* (1 0 1) Sc<sub>2</sub>SnSb<sub>3</sub> surface (Pm): ML-DFT (r2SCAN) surface energy γ 0.67 J/m²
* (2 0 1) BaPtB surface (P2<sub>1</sub>3): ML-DFT (r2SCAN) surface energy γ 0.74 J/m²
* Hf2CoSn (P4/mmm), (111) surface: ML-DFT (r2SCAN) surface energy γ 1.45 J/m²
* (0 0 1) Ta<sub>13</sub>Cr<sub>3</sub> surface (Amm2): ML-DFT (r2SCAN) surface energy γ 2.60 J/m²
* (3 0 -1) Sc<sub>2</sub>V<sub>3</sub>N<sub>4</sub> surface (C2/m): ML-DFT (r2SCAN) surface energy γ 1.52 J/m²
* K2NaBiBr6 (P21/c), (11-2) slab: ML-r²SCAN+rVV10 surface energy γ 0.26 J/m²
* Th2Mg3Mn (P63/mmc), (10-13) surface: ML-r²SCAN+rVV10 surface energy γ 1.25 J/m²
* PmAg2In (Fm-3m), (111) surface: ML-DFT (r2SCAN) surface energy γ 1.16 J/m²